Estimated by a model fitted to DFT

P63/mmc V2AlC(0001) on P41212 TeO2(101) by ML-estimated r2SCAN+rVV10 (remark: this method failed a lab check: work of separation) -> work of separation W_sep 4.81 J/m^2
Pd₃Sn(100)/Bi₂MoO₆(100) interface by ML-estimated r2SCAN+rVV10 (remark: this method failed a lab check: work of separation) -> work of separation W_sep 1.2 J/m^2
CuInS₂(101)/hexagonal MoS₂(0001) interface by ML-estimated r2SCAN+rVV10 -> work of separation W_sep 0.26 J/m^2
TaNi₃(010)/Hf(101̄1) interface by ML-estimated r2SCAN+rVV10 -> work of separation W_sep 5.36 J/m^2
Cu₃Al(100)/BaMg₂Bi₂(101̄1) interface by ML-estimated r2SCAN+rVV10 (remark: this method failed a lab check: work of separation) -> work of separation W_sep 1.06 J/m^2
Cu₃Au(111)/Ir₂P(100) interface by ML-estimated r2SCAN+rVV10 -> work of separation W_sep 3.85 J/m^2
ZrTe₃(001)/NdGa₂(101̄2) interface by ML-estimated r2SCAN+rVV10 -> work of separation W_sep 1.4 J/m^2
I4/mcm Ta2B(101) on Cmcm Zr3AlN(001) by ML-estimated r2SCAN+rVV10 -> work of separation W_sep 3.69 J/m^2
Pmmn Cu3Al(001) on Immm Sr2PdO3(001) by ML-estimated r2SCAN+rVV10 (remark: this method failed a lab check: work of separation) -> work of separation W_sep 1.67 J/m^2
Fd-3m LiGa(111) on Fm-3m KCl(100) by ML-estimated r2SCAN+rVV10 (remark: this method failed a lab check: work of separation) -> work of separation W_sep 0.28 J/m^2
Pm-3n V3Ge(100) on P4/mmm NbIr(101) by ML-estimated r2SCAN+rVV10 -> work of separation W_sep 4.49 J/m^2
SrCl₂(110)/LiC(011) interface by ML-estimated r2SCAN+rVV10 -> work of separation W_sep 0.4 J/m^2
LiPd(101̄0)/Si(100) interface by ML-estimated r2SCAN+rVV10 (remark: this method failed a lab check: work of separation) -> work of separation W_sep 3.12 J/m^2
Pnma SrTa2O6(100) on Pm-3m SrTiO3(100) by ML-estimated r2SCAN+rVV10 -> work of separation W_sep 1.36 J/m^2
cubic PbTiO₃(100)/ThOSe(001) interface by ML-estimated r2SCAN+rVV10 -> work of separation W_sep 0.8 J/m^2
Y₃TaO₇(100)/K₂PtS₂(001) interface by ML-estimated r2SCAN+rVV10 -> work of separation W_sep 1.26 J/m^2
Pm-3n Nb3Sn(100) on P6/mmm LaZn5(10-10) by ML-estimated r2SCAN+rVV10 -> work of separation W_sep 3.07 J/m^2
P63/mmc LiO(10-12) on Pm-3m Na3OCl(110) by ML-estimated r2SCAN+rVV10 -> work of separation W_sep 1 J/m^2
HfW₂(100)/ZrSi₂(001) interface by ML-estimated r2SCAN+rVV10 -> work of separation W_sep 4.1 J/m^2
Ni₃S₂(011̄2)/MgAg(110) interface by ML-estimated r2SCAN+rVV10 -> work of separation W_sep 2.2 J/m^2
B-terminated AlB₂(0001)–Li(110) interface by ML-estimated r2SCAN+rVV10 (remark: this method has passed no lab check, and failed one on pairs that react) -> work of separation W_sep 3.57 J/m^2
TaSi₂(101̄1)–AgMg(110) interface by ML-estimated r2SCAN+rVV10 (remark: this method has passed no lab check, and failed one on pairs that react) -> work of separation W_sep 2.21 J/m^2
VB(010)/FeGa₃(001) interface by ML-estimated r2SCAN+rVV10 (remark: this method failed a lab check: work of separation) -> work of separation W_sep 4.03 J/m^2
LaBi(100)/Nb₂AlC(101̄0) interface by ML-estimated r2SCAN+rVV10 -> work of separation W_sep 1.35 J/m^2